Estimated by a model fitted to DFT

Q: What does ML-estimated r2SCAN+rVV10 give for Ta2Ni (110)/hexagonal cadmium selenide (0001)A (remark: this method failed a lab check: work of separation)?
A: The separation work is 2.8 J/m².

Q: What does ML-estimated r2SCAN+rVV10 give for dizirconium silicide (001)/SrMg2Bi2 (10-11) (remark: this method failed a lab check: work of separation)?
A: The separation work is 1.5 J/m².

Q: What does ML-estimated r2SCAN+rVV10 give for orthorhombic bismuth vanadate (010)/disilicon dinitride oxide (110)?
A: The separation work is 2.2 J/m².

Task: estimate the ML-estimated r2SCAN+rVV10 result for a molybdenum (110)/yttrium fluoride (001) (β-YF3 type) stack (remark: this method failed a lab check: a work of adhesion's change between two substrates).
Answer: ideal work of separation (W_sep) 0.9 J/m²

Q: What does ML-estimated r2SCAN+rVV10 give for Cu3Al (001)/iron diarsenide (010) (remark: this method failed a lab check: work of separation)?
A: The separation work is 1.9 J/m².

Q: What does ML-estimated r2SCAN+rVV10 give for a lead (001)/magnesium fluoride (101) (rutile type) stack (remark: this method failed a lab check: a work of adhesion's change between two substrates)?
A: The ideal work of separation (W_sep) is 0.3 J/m².

Task: estimate the ML-estimated r2SCAN+rVV10 result for Ibam V6Si5(011) on P63/mmc Ho(10-10).
Answer: separation work 3.2 J/m²

Task: estimate the ML-estimated r2SCAN+rVV10 result for titanium trialuminide (101)/NbRuSb (110) (remark: this method failed a lab check: work of separation).
Answer: separation work 2.9 J/m²